We used a machine-learned model to estimate what the named method would give for every value below; these are not calculations or measurements. Some random noise has been added.

The binding energy (positive if they attract) (between neutral defects) that estimated DFT-HSE06 assigns to the Co–Na complex (Co_i–Na_i) in Ge is about 1.55 eV.
In this work, the total neutral-cluster binding energy for a vacancy whose nearest neighbours include one Se and two As in Ge (germanium) at the estimated DFT-HSE06 level is 5.6 eV.
The entry for the dopant-decorated vacancy BP2V in elemental silicon (Si) records the estimated DFT-HSE06 total binding energy (energy released on assembling the neutral cluster from isolated neutral defects) as 4.12 eV.
Note on Mn on Ge's site next to Sr on Si's site in zinc-blende SiGe (F-43m, an ordered alloy): binding energy of the complex for neutral pair from neutral constituents (positive if bound) with estimated DFT-HSE06 is 1.73 eV.
For a Ba–Fe defect pair (Ba_{Si}–Fe_{Si}) in Si-I, the estimated DFT-HSE06 binding energy of the complex (positive means attraction) for neutral pair from neutral constituents is 1.5 eV.
Estimated DFT-HSE06 puts the total binding energy for the B4V complex in diamond cubic Si (remark: all defects neutral) at 2.47 eV.
For reference, the estimated DFT-HSE06 E_bind (energy released on pairing) for neutral defects for interstitial Ru next to interstitial S in diamond-cubic Ge (Fd-3m) is about 1.72 eV.
Here the binding energy of the complex (neutral defects, isolated defects minus complex) for C_Si-Mn_Ge in zincblende Si0.5Ge0.5 (F-43m, cubic, ordered alloy) is given by estimated DFT-HSE06 as about 0.8 eV.
For reference, the estimated DFT-HSE06 Eb (energy released on pairing) for neutral defects for Mg on Si's site next to interstitial Ru in diamond cubic Si (Fd-3m) is 2.30 eV.
Method: estimated DFT-HSE06; property: complex binding energy (energy released on pairing) for neutral defects; structure: Be on Ge's site next to interstitial Cu in diamond-cubic Ge (Fd-3m); value: about 1.32 eV.
